## Co7Ti6 (R-3m, #166)
ML-r2SCAN results
interband ε2 at 0.5 eV: 104